Approximate values from a learned model for possibly hypothetical materials (not first-principles results).

B3Pt4 in R3, (3-1-24) surface by ML-r2SCAN meta-GGA -> surface energy 1.23 J/m2
InTa$_{3}$O$_{9}$ (10-11) in R-3m by ML-r2SCAN+rVV10 -> surface energy 1.09 J/m2
TiW$_{2}$C$_{2}$ (0001) in R-3m by ML-r2SCAN meta-GGA -> surface energy 3.04 J/m2
Sc$_{4}$O (021) in Cmce by ML-r2SCAN meta-GGA -> surface energy 1.27 J/m2
Th3P4-type Nd$_{3}$Te$_{4}$ (332) by ML-r2SCAN+rVV10 -> surface energy 0.67 J/m2
Si$_{4}$BC$_{2}$ (001) in Pnma by ML-r2SCAN meta-GGA -> surface energy 1.68 J/m2
Ag$_{2}$TlBi (111) in Fm-3m by ML-r2SCAN+rVV10 -> surface energy 0.62 J/m2
BaTe$_{2}$ (100) in C2/c by ML-r2SCAN+rVV10 -> surface energy 0.37 J/m2
Ca$_{3}$Al$_{2}$Si$_{4}$Rh$_{3}$ (021) in Cmcm by ML-r2SCAN meta-GGA -> surface energy 1.24 J/m2
Sr$_{2}$YMoO$_{6}$ (111) in P2$_{1}$/c by ML-r2SCAN meta-GGA -> surface energy 1.08 J/m2
BeScAlTiO$_{6}$ (010) in P2$_{1}$2$_{1}$2$_{1}$ by ML-r2SCAN meta-GGA -> surface energy 1.44 J/m2
PrMg5Al3As2 in Immm, (015) surface by ML-r2SCAN meta-GGA -> surface energy 0.71 J/m2
Ba$_{3}$PbO$_{4}$ (101) in Fmm2 by ML-r2SCAN meta-GGA -> surface energy 0.44 J/m2
Sr$_{5}$GaGe$_{2}$ (100) in I4/mcm by ML-r2SCAN meta-GGA -> surface energy 0.61 J/m2
SrGdAlGeO$_{6}$ (103) in P4$_{2}$/m by ML-r2SCAN meta-GGA -> surface energy 1.47 J/m2
Ba$_{14}$Mn$_{3}$As$_{12}$ (10-11) in R3 by ML-r2SCAN+rVV10 -> surface energy 0.64 J/m2
RbTlBaO$_{3}$ (010) in Cc by ML-r2SCAN meta-GGA -> surface energy 0.52 J/m2
Mo$_{2}$Zn (101) in I4/mcm by ML-r2SCAN meta-GGA -> surface energy 2.60 J/m2
Ti$_{28}$Zn$_{7}$Ir$_{25}$Rh$_{5}$ (011) in Fmmm by ML-r2SCAN+rVV10 -> surface energy 2.56 J/m2
V$_{4}$C$_{3}$H (01-12) in R-3m by ML-r2SCAN meta-GGA -> surface energy 2.35 J/m2
double perovskite Sr$_{2}$CrSbO$_{6}$ (001) in C2/m by ML-r2SCAN+U -> surface energy 1.48 J/m2
BaSc2Ni14Te2Pt in Cmcm, (001) surface by ML-r2SCAN meta-GGA -> surface energy 0.33 J/m2
Cu$_{2}$SiO$_{4}$ (001) in I4$_{1}$/amd by ML-r2SCAN meta-GGA -> surface energy 1.05 J/m2
TlAuHfTe$_{3}$ (111) in P2$_{1}$/m by ML-r2SCAN+rVV10 -> surface energy 0.37 J/m2